Estimated by a model fitted to DFT

With ML-predicted hybrid DFT (HSE06), we obtain for a substitutional Ba impurity at the Hf site next to a Hf vacancy in monoclinic hafnium(IV) oxide (P2_1/c, No. 14) (remark: shallow levels aren't counted) a (0/2−) level's depth below the conduction band minimum of 3.9 eV.

Calculations on Al on Hf's site next to W on Hf's site in HfZrO4 (Pc) (an ordered alloy) with ML-estimated hybrid DFT (HSE06) (remark: shallow levels aren't counted) yield a (+/0) level's depth below the conduction band minimum of 2.22 eV.

With ML-hybrid DFT (HSE06), we obtain for Cr at an interstitial site next to an O self-interstitial in beta-gallium sesquioxide (C2/m, No. 12) (remark: shallow levels aren't counted) a (3+/2+) level's depth below the conduction band minimum of 3.15 eV.

With ML-predicted hybrid DFT (HSE06), we obtain for As on N's site next to Cd on Al's site in wurtzite AlN (P63mc) (remark: shallow levels aren't counted) a (+/0) level's depth below the conduction band minimum of 4.16 eV.